Within ML-r2SCAN, InP3 in contact with AlGaAs2(001) is found to have an interface energy of 0.74 J/m². ScIn3 on InAlAs2(001) was studied in ML-r2SCAN, where its interface energy equals 0.23 J/m². Within ML-r2SCAN, Pd2Ga in contact with AlGaSb2(001) is found to have an interface energy of 0.40 J/m². NiZn on ZnSe(001) was studied in ML-r2SCAN, where its interface energy equals 0.98 J/m². LaZn5 in contact with ZnO(0001) was studied in ML-r2SCAN, where its interface energy equals -1.10 J/m². ScNiGa2 in contact with O-terminated diamond(001) was studied in ML-r2SCAN, where its interface energy equals -4.55 J/m². RhGa on O-terminated diamond(001) was studied in ML-r2SCAN, where its interface energy equals -1.63 J/m². Within ML-r2SCAN, EuSi2 in contact with Si(001), with C segregation is found to have an interface energy of 1.25 J/m².